Estimates, from a fitted model

Columns: ML-estimated bandgap [eV]; ML-estimated coefficient of linear thermal expansion [ppm/K]; ML-estimated Young's modulus [gigapascals]; ML-estimated highest zone-centre phonon frequency [cm⁻¹]; ML-estimated heat conductivity [W/m·K]
Ba₃P₂Se₈ is 2.26 16.8 40 455 0.88
Cs0.98Rb0.02NbSe2O7 is 4.08 21.0 52 932 1.23
SbAg2Te2GaS2 is 1.19 12.0 35 336 0.389
W₀.₀₈₇Ir₀.₄₉₃Rh₀.₃₆O₂ is 0.72 5.1 230 789 18.3
ScAl₀.₉₅La₀.₀₅O₃ is 6.45 8.4 320 760 6.2
Ca₁.₉₂Ba₀.₀₈BClO₃ is 6.20 11.4 79 1401 3.08
GaAgTe₂O₈ is 2.65 7.9 140 853 3.99
Zn₀.₇Se₀.₉₁Ga₀.₀₉P₀.₃ is 2.03 9.7 65 380 2.04